AlIrAsO6 (space group P-31c) by ML-r2SCAN+U → vibrational contribution to the free energy at 298 K 65 meV atom⁻¹
Mg3CaPa2As6 (space group C2/m) by ML-r²SCAN → effective electron mass in the c direction 2.22 m_e
ScAu4 (space group I4/m) by ML-r²SCAN → CIELAB lightness L* 80.0
Tl2SiF6 (space group R-3m), temp. 300 K by ML-r2SCAN+rVV10 → percentage contribution of tunneling to thermal conductivity 25.5
KLi2BS3 (space group Pmmn) by ML-r2SCAN+rVV10 → splitting of the top two valence bands 0.013 eV
PdO2 (space group Pbcn) by ML-r2SCAN+U → predicted minimum direct band gap 0.51 eV
ZrGe3O5 (space group Pnma) by ML-r2SCAN+rVV10 → cohesive energy per atom 5.66 eV/atom
CaPtAu (space group Imma) by ML-r²SCAN → volume-normalised absorption cross-section of a small spherical particle in water over 400–700 nm 21.4 μm²/μm³
Cr3Pt2W3N2 (space group P-4m2) by ML-r²SCAN → Fermi-level density of states 0.498 per eV per atom
Sr4TeS3 (space group P2/c) by ML-r2SCAN+rVV10 shifted to the HSE06 gap → refractive index at a wavelength of 589 nm 2.28
Rb4Gd12Se7S7N4 (space group C2/m) by ML-r2SCAN+rVV10 → maximum integrated spin magnetization within an atomic sphere 6.99 Bohr magnetons
Ac2Mn2ZnCo2O12 (space group R-3) by ML-r2SCAN+U → phonon cut-off frequency ν_max 719 cm⁻¹
Fm-3m Al (100)/P-3m1 Mg3Nb6O11 (11-20) stack by ML-r2SCAN+rVV10 with HSE06 band edges (remark: this method failed a lab check) → Schottky barrier to the valence band 0.87 eV
Y14Mg3Mn9P4Rh10 (space group F222) by ML-r²SCAN → reflectivity at 650 nm 51.8 %
YPuNi2B2 (space group P-31m) by ML-r²SCAN → Fermi-level density of states 0.61 per eV per atom
Sr2Zn4NiSn3 (space group P-4m2) by ML-r²SCAN → LSPR quality factor −ε′/ε″ (λ = 633 nm) 0.02